compound; symmetry; theory; maximum spin moment within an atomic sphere [μ_B]
orthorhombic potassium copper palladium chloride (KCuPdCl5); Pnma, No. 62; ML-r2SCAN+U; 0.66
Cr3Re2OBr10; I4/mmm; ML-r2SCAN+rVV10; 3.18
tetragonal PuSe5Al2; I4/mmm, No. 139; ML-DFT (r2SCAN); 4.53
tetragonal CuSb2Se2O4; P-4, No. 81; ML-DFT (r2SCAN); 0.58
tetragonal MnCo3Ga2 intermetallic; P4/nmm, No. 129; ML-DFT (r2SCAN); 3.28
rhombohedral iron scandium oxide (Fe15ScO24); R-3, No. 148; ML-r2SCAN+U; 3.98
tetragonal Ba2Ta4MnAgSe2O5; P-4m2, No. 115; ML-DFT (r2SCAN); 3.51
hexagonal ordered MnTe0.75S0.25; P-6m2, No. 187; ML-DFT (r2SCAN); 4.30
CoB2; Pmmn; ML-DFT (r2SCAN); 0.44
tetragonal GdY2O4I; P4/mmm, No. 123; ML-DFT (r2SCAN); 6.90
VNiP; Pnma; ML-DFT (r2SCAN); 1.33
tetragonal LaCuNb2O7Cl; P4/mmm, No. 123; ML-r2SCAN+U; 0.65